{"formula": "Ba(110) coating on ZrO2-terminated BaZrO3(001)", "xc": "ML-r2SCAN+rVV10 with HSE06 band edges", "n-type SBH [eV]": -0.1}
{"formula": "Cu(001) coating on LaScO3(100)", "xc": "ML-r2SCAN+rVV10 with HSE06 band edges", "n-type SBH [eV]": 2.3}